Estimated by a model fitted to DFT

hexagonal NbSe2(0001) on top of orthorhombic RuSb2(110) by ML-estimated r²SCAN+rVV10 (remark: this method failed a lab check: work of separation) -> interface separation energy 0.53 J m⁻²
orthorhombic La3TaO7(110) on top of tetragonal Ba2HfS4(110) by ML-estimated r²SCAN+rVV10 -> interface separation energy 0.92 J m⁻²
orthorhombic LaAsTe(101) on top of tetragonal Ba3In2O6(001) by ML-estimated r²SCAN+rVV10 -> interface separation energy 0.89 J m⁻²
rhombohedral CaPtF6(01-12) on top of orthorhombic LaBO3(011) by ML-estimated r²SCAN+rVV10 -> interface separation energy 0.6 J m⁻²
rhombohedral Ba3P2O8(0001) on top of orthorhombic Mg2PN3(100) by ML-estimated r²SCAN+rVV10 -> interface separation energy 0.77 J m⁻²
cubic TiC(100) on top of cubic Cr(110) by ML-estimated r²SCAN+rVV10 -> interface separation energy 3.53 J m⁻²
hexagonal Co(0001) on top of rhombohedral Ni3C(01-12) by ML-estimated r²SCAN+rVV10 -> interface separation energy 3.69 J m⁻²
hexagonal MnSb(10-10) on top of hexagonal BeO(11-20) by ML-estimated r²SCAN+rVV10 (remark: this method failed a lab check: work of separation) -> interface separation energy 0.22 J m⁻²
tetragonal YSi2(103) on top of cubic TiTc(100) by ML-estimated r²SCAN+rVV10 -> interface separation energy 4.35 J m⁻²
cubic ZrB12(110) on top of orthorhombic ZrGe(010) by ML-estimated r²SCAN+rVV10 -> interface separation energy 3.22 J m⁻²
tetragonal Ta2Si(112) on top of cubic Ag(111) by ML-estimated r²SCAN+rVV10 -> interface separation energy 2.65 J m⁻²
cubic CoAl(110) on top of cubic NaBr(100) by ML-estimated r²SCAN+rVV10 (remark: this method failed a lab check: work of separation) -> interface separation energy 0.32 J m⁻²
trigonal Sc2C(0001) on top of cubic Th(110) by ML-estimated r²SCAN+rVV10 -> interface separation energy 1.95 J m⁻²
orthorhombic P(010) on top of hexagonal PrBr3(10-11) by ML-estimated r²SCAN+rVV10 -> interface separation energy 0.18 J m⁻²
cubic Cr(111) on top of rhombohedral KLaO2(0001) by ML-estimated r²SCAN+rVV10 (remark: this method failed a lab check: work of separation) -> interface separation energy 0.38 J m⁻²
P6/mmm LaGa2(10-12) on P63/mmc NiSb(10-11) by ML-estimated r²SCAN+rVV10 -> interface separation energy 2.34 J m⁻²
hexagonal NbSi2(10-10) on top of cubic NbIr3(110) by ML-estimated r²SCAN+rVV10 -> interface separation energy 5.59 J m⁻²
orthorhombic PtGe2(101) on top of cubic PbTe(100) by ML-estimated r²SCAN+rVV10 (remark: this method failed a lab check: work of separation) -> interface separation energy 1.2 J m⁻²
orthorhombic HfSi2(001) on top of tetragonal TiAl3(101) by ML-estimated r²SCAN+rVV10 -> interface separation energy 3.07 J m⁻²
P4/mmm TiAlN2(110) [rock salt (100)] on Cmcm VB(001) by ML-estimated r²SCAN+rVV10 -> interface separation energy 3.05 J m⁻²
hexagonal Ru(0001) on top of tetragonal Dy2O2Te(101) by ML-estimated r²SCAN+rVV10 (remark: this method failed a lab check: work of separation) -> interface separation energy 1.66 J m⁻²
Sb(0001) on Ti-ended Ti2GaC(0001) (211 MAX structure) by ML-estimated r²SCAN+rVV10 (remark: this method has passed no lab check, and failed one on pairs that react) -> work of interfacial separation per unit area 2.24 J m⁻²
TiSi2(010) (Cmcm) on top of rhombohedral Sb2Te2Se(0001) by ML-estimated r²SCAN+rVV10 (remark: this method failed a lab check: work of separation) -> interface separation energy 1.19 J m⁻²
orthorhombic Zn2SnO4(001) [spinel (100)] on top of tetragonal HgI2(001) by ML-estimated r²SCAN+rVV10 -> interface separation energy 0.43 J m⁻²